All values below are estimates from a machine-learned model of what the named method would give, not calculations or measurements. Some random noise has been added.

The value we adopt for the ML-HSE06 Eb for neutral defects (positive means attraction) of the complex formed by a Re-on-Sn substitution and an interstitial Pd atom in cassiterite (SnO2) is about 1.99 eV.
The predicted Eb for neutral pair from neutral constituents (positive = bound) for the H_i–Cd_Ge pair in germanium, using ML-HSE06, is 1.5 eV.
Going by ML-HSE06, the binding energy (positive if they attract) (between neutral defects) for a complex of a Si vacancy and Ta at the Si position in zinc-blende Si₀.₅Ge₀.₅ (ordered alloy phase) should be 2.88 eV.
Applied to chromium incorporated on the silicon sublattice neighboring hafnium incorporated on the silicon sublattice (Cr_Si–Hf_Si) in zinc-blende SiGe (No. 216, atomically ordered alloy), ML-HSE06 gives the binding energy (positive if they attract) (between neutral defects) as 0.2 eV.
The association energy for neutral defects (> 0 is attractive) that ML-HSE06 assigns to Sb on O's site next to interstitial Cu in wurtzite BeO (P63mc) is about 4.88 eV.
As for the N_Si substitutional defect at an interface site in the C<sub>49</sub>-TiSi<sub>2</sub>/SiGe(100) stack (remark: an idealized interface), the segregation energy (best interface site versus semiconductor bulk, negative values favour pile-up) with ML-r2SCAN comes out at -3.47 eV.
Note on Ni on Si's site next to interstitial F in zinc-blende SiGe (F-43m, an ordered alloy): binding energy Eb (neutral pair from neutral constituents, > 0 is attractive) with ML-HSE06 is 0.8 eV.
Our ML-r2SCAN estimate of the interfacial work of separation for an overlayer of Re(0001) on Hf-terminated SrHfO<sub>3</sub>(010) with 1.0e15 O atoms per square centimetre at the buried interface (remark: not checked against measurements) is about 0.93 J/m².
The interfacial dopant segregation energy that ML-r2SCAN assigns to the Fe interstitial sitting between the AuZn (relaxed from COD 1510322) film and the Si(110) surface (remark: an idealized interface) is about -1.47 eV.
For a system consisting of a complex of Ru incorporated on the Si sublattice and interstitial Hf (Ru_Si–Hf_i) in zinc-blende Si0.5Ge0.5 (F-43m, #216, compositionally ordered alloy), the ML-HSE06 Eb (neutral defects, energy released on pairing) is about 2.05 eV.
Estimated binding energy (positive if they attract) (between neutral defects) for Fe$_{i}$–Ti$_{i}$ in germanium (Ge) (ML-HSE06): 1.5 eV.
We consider the Ta<sub>0.8</sub>Zr<sub>0.2</sub>O<sub>2.4</sub>/SiGe<sub>3</sub>(001) interface with an extra Ag atom between lattice sites (remark: an idealized interface; a learned potential made the glass), for which the ML-r2SCAN segregation energy (minimum dopant energy over interface sites minus its energy within the semiconductor) is about -1.37 eV.
